Machine-learning estimates, not calculations

compound & functional & remark & work of separation W$_{sep}$ [J m-2] \\
\hline
Rh(110) (Fm$\bar{3}$m)/BaCu$_4$S$_3$(010) (Cmcm) interface & ML-predicted r2SCAN+rVV10 & this method failed a lab check: work of separation & 1.81 \\
In(001) (I4/mmm)/Ti$_5$Si$_4$(001) (P4$_1$2$_1$2) interface & ML-predicted r2SCAN+rVV10 & - & 2.22 \\
Pnnm FeP2(101) on F-43m AlP(100) & ML-predicted r2SCAN+rVV10 & - & 2.03 \\
Pmmn CuTe(001) on P2/c LuTaO4(010) & ML-predicted r2SCAN+rVV10 & this method failed a lab check: work of separation & 0.25 \\
P-6m2 WN(10-10) on P-3m1 CaCd2Sb2(0001) & ML-predicted r2SCAN+rVV10 & this method failed a lab check: work of separation & 0.57 \\
P-6m2 WN(10-10) on R-3m KYS2(0001) & ML-predicted r2SCAN+rVV10 & this method failed a lab check: work of separation & 0.38 \\
MgCu$_2$(100) (Fd$\bar{3}$m)/V$_2$GaC(0001) (P6$_3$/mmc) interface & ML-predicted r2SCAN+rVV10 & - & 3.64 \\
RuAl(110) on top of CoO-terminated PtCoO$_2$(01$\bar{1}$1) & ML-predicted r2SCAN+rVV10 & this method has passed no lab check, and failed one on pairs that react & 2.87 \\
P63/mmc La(0001) on P63/mmc AuSn(10-11) & ML-predicted r2SCAN+rVV10 & - & 2.83 \\
TmIn$_3$(100) (Pm$\bar{3}$m)/Ta$_4$AlC$_3$(0001) (P6$_3$/mmc) interface & ML-predicted r2SCAN+rVV10 & - & 3.33 \\
NiSi$_2$(110) (Fm$\bar{3}$m)/Hf$_3$Ge(100) (P4$_2$/n) interface & ML-predicted r2SCAN+rVV10 & - & 3.47 \\
MgAu(100) (Pm$\bar{3}$m)/Fe$_3$Al$_2$Si$_4$(021) (Cmcm) interface & ML-predicted r2SCAN+rVV10 & - & 2.41 \\
CaMg$_2$Bi$_2$(0001) (P$\bar{3}$m1)/SnSe(100) (Pnma) interface & ML-predicted r2SCAN+rVV10 & - & 0.61 \\
HfH$_2$(101) (I4/mmm)/NaErS$_2$(10$\bar{1}$1) (R$\bar{3}$m) interface & ML-predicted r2SCAN+rVV10 & this method failed a lab check: work of separation & 0.97 \\
Nb$_3$S$_4$(10$\bar{1}$0) (P6$_3$/m)/PtSe$_2$(0001) (P$\bar{3}$m1) interface & ML-predicted r2SCAN+rVV10 & - & 1.16 \\
CuI(110) (F$\bar{4}$3m)/Na$_2$Se(111) (Fm$\bar{3}$m) interface & ML-predicted r2SCAN+rVV10 & - & 0.2 \\
Al(001) on top of MgF$_2$(100) & ML-predicted r2SCAN+rVV10 & this method failed a lab check: a work of adhesion's change between two substrates & 0.22 \\
Fm-3m NbC(100) on I4/mcm Fe2B(001) & ML-predicted r2SCAN+rVV10 & - & 3.85 \\
P42/mnm MoO2(100) on I4/mmm La2O2Te(101) & ML-predicted r2SCAN+rVV10 & this method failed a lab check: work of separation & 0.95 \\
Ga$_2$O$_3$(01$\bar{1}$2) (R$\bar{3}$c)/Rb$_2$TeCl$_6$(100) (Fm$\bar{3}$m) interface & ML-predicted r2SCAN+rVV10 & - & 0.35 \\
Pm-3m YPt3(111) on Fm-3m Ag(100) & ML-predicted r2SCAN+rVV10 & - & 2.56 \\
C2/m Ni3Sn4(20-1) on Pm-3m ScPt3(100) & ML-predicted r2SCAN+rVV10 & - & 3.13 \\
LaGa$_2$(10$\bar{1}$2) (P6/mmm)/KErTe$_2$(10$\bar{1}$1) (R$\bar{3}$m) interface & ML-predicted r2SCAN+rVV10 & this method failed a lab check: work of separation & 1.01 \\
HfRu(110) (Pm$\bar{3}$m)/Pd$_2$B(110) (Pnnm) interface & ML-predicted r2SCAN+rVV10 & - & 3.6 \\